Estimates, from a fitted model

# ML-estimated bandgap [eV]; ML-estimated bulk modulus [GPa]; ML-estimated thermal conductivity [W/mK]; ML-estimated Young's modulus E [gigapascals]
Nd3Se2NO11 4.1 84 1.56 84
Ti0.85Si0.15O2 3.2 186 3.54 196
La2Mn0.6Hg0.4S4 2.0 66 1.12 74
C3H9ClGe 6.4 7.1 2.43 10.0
Cu2ScBa2S5 1.7 58 1.00 84
InP0.9Sb0.1 1.1 66 14.0 80
caesium metaphosphate 7.3 23.6 1.53 29.8
BaS0.7Se0.3 3.5 44.9 3.44 64